{"formula": "Sn2AlRh", "sg": "I4/mmm", "case": "(001) surface", "xc": "ML-RPBE", "adsorption energy of H by RPBE [eV]": 0.3}